Compound	Space group	Method	Young's modulus [GPa]
Sn3Bi4O12	P-1, #2	ML-r2SCAN+rVV10	141